Approximate values: calculated results with some random noise added.

The approximate DFT (r2SCAN) value of the upper bound on the migration barrier (in all three dimensions) for Be migration by the interstitial mechanism in InGaZnO4 (P2/m, ordered crystalline, charge +2) is about 3.67 eV.
We report the approximate DFT (r2SCAN) upper bound on the migration barrier (in all three dimensions) for diffusion of interstitial sulfur in ZrHfO₄ (#7, ordered ferroelectric, q = +2) as about 1.71 eV.
If approximate DFT (r2SCAN) is used for diffusion of the In_Ge-V_Ge complex in GeO₂ (#136, rutile, q = -5) (remark: The guest and the vacancy have formal charges of one sign, so they may repel, and be kept together only by the definition), the resulting upper bound on the migration barrier (in all three dimensions) is about 3.17 eV.
The upper bound on the migration barrier (in all three dimensions) that approximate DFT (r2SCAN) assigns to Ca migration by the interstitial mechanism in SiO2 (P3221, α-quartz, charge +2) is 1.16 eV.
Evaluating the upper bound on the migration barrier (within the (2 0 -1) plane) for diffusion of interstitial lithium in Al₂O₃ (#12, θ-phase, q = +1) with approximate DFT (r2SCAN) gives 1.24 eV.
At the approximate DFT (r2SCAN) level, the upper bound on the migration barrier (within the (1 0 0) plane) for diffusion of interstitial iron in Al₂O₃ (#12, θ-phase, q = +3, unpaired electrons: 5) is about 1.15 eV.
With the approximate DFT (r2SCAN) functional, the upper bound on the migration barrier (in all three dimensions) for Pd migration by the interstitial mechanism in Ga2O3 (C2/m, β-phase, charge +2) works out to 2.0 eV.
For reference, the approximate DFT (r2SCAN) upper bound on the migration barrier (in all three dimensions) for Al migration by the vacancy mechanism in TaN (P-6m2, WC-type, on Ta's site, paired with a vacancy of Ta) (remark: 2 of the search's elastic bands or relaxations gave no result, which could hide a lower path) is about 4.24 eV.
This section concerns diffusion of the Sc_Ga-V_Ga complex in GaN (#186, wurtzite, q = -3), whose upper bound on the migration barrier (in all three dimensions) in approximate DFT (r2SCAN) is about 2.52 eV.
Checked the approximate DFT (r2SCAN) upper bound on the migration barrier (in all three dimensions) for diffusion of interstitial cobalt in ZrO₂ (#14, monoclinic, q = +2, unpaired electrons: 1) (remark: If the spin changes on the way, to 3 unpaired electrons, the barrier in r2SCAN could be as low as 2.90 eV; If the spin changes on the way, to 3 unpaired electrons, the barrier in HSE06 could be as low as 2.59 eV) and got 3.1 eV.
The short answer is that the approximate DFT (r2SCAN) upper bound on the migration barrier (in all three dimensions) for diffusion of interstitial gold in AlLaO₃ (#167, rhombohedral, q = -1) is 0.88 eV.
The approximate DFT (r2SCAN) functional places the upper bound on the migration barrier (in all three dimensions) for diffusion of interstitial iron in GaInAs₂ (#115, ordered zinc-blende, q = +2, unpaired electrons: 4) (remark: The search reached its limit of time before it had tried every likely hop, so a lower path is likelier than usual) at 0.25 eV.
